compound & space group & functional & maximum shear piezoelectric charge constant [pC/N] \\
\hline
MgCdS$_2$ & No. 122 & ML-r2SCAN+rVV10 and r2SCAN & 11.1 \\
Al$_3$V$_3$Sn$_4$Se$_6$S$_{12}$ & No. 23 & ML-r2SCAN+rVV10 and r2SCAN & 6.1 \\